These calculated values have been blurred a little, so none is exact.

System: the Hf_{Al}-N_{i} complex in wurtzite AlN (P63mc); functional: approximate hybrid DFT (HSE06); (2+/+) double donor level below the conduction band: 4.98 eV.
Note on indium occupying Ge or Si lattice sites at the interface of Si0.75Ge0.25 on (110)-oriented silicon (1.19×10¹⁴/cm²) (remark: the alloy is an ordered stand-in): interface segregation energy with respect to a bulk-like site in Si0.75Ge0.25 with approximate DFT (r2SCAN) is 0.0 eV.
When Mg on Hf's site next to Si on Hf's site in HfZrO4 (Pc, an ordered alloy) (remark: the host may rearrange around Mg_Hf–Si_Hf(0)) is treated with approximate hybrid DFT (HSE06), the metastable (0/−) acceptor level below the conduction band is 3.34 eV.
Method: approximate r2SCAN with HSE06 band edges; property: hole injection barrier; structure: the Sr–6H-SiC(000-1) interface (remark: this method failed its lab check); value: 0.2 eV.
Evaluating the band offset VBM(In0.5625Ga0.4375As0.5P0.5) − VBM(In0.4375Ga0.5625As0.5625P0.4375) for an In0.5625Ga0.4375As0.5P0.5/In0.4375Ga0.5625As0.5625P0.4375 heterostructure on GaAs0.75Sb0.25(001) with approximate HSE06 + spin-orbit coupling gives -0.11 eV.
Approximate PBE0 puts the pair binding energy ((C_{O}–Zr_{Al}) (q = +3) formed from C_{O} (q = +2) + Zr_{Al} (q = +1), isolated defects minus complex) for the C_{O}-Zr_{Al} complex in α-Al2O3 at about -0.55 eV.
For S_{i} diffusion in ordered ferroelectric HfZrO4 (2+ charge state), the approximate DFT (r2SCAN) three-dimensional diffusion barrier (upper limit) is about 1.80 eV.
As for a-Ti0.62Si0.38/Si contact sample #1 with Si-site As in the film (site #8, neighbors 6 × Ti, 2 × Si), the dopant segregation energy referenced to the bulk with approximate r2SCAN (Ansatz, unrelaxed, k points: 2) comes out at -0.6 eV.
